| Formula | Method | Remark | Work of separation [J/m²] |
|---|---|---|---|
| Pm-3m TmMg(110) on P6/mmm NbAu2(10-10) | ML-r²SCAN+rVV10 | this method failed a lab check | 3.66 |
| SiC(111)B [F-43m] grown on Nb<sub>3</sub>B<sub>4</sub>(001) | ML-r²SCAN+rVV10 | this method failed a lab check | 5.49 |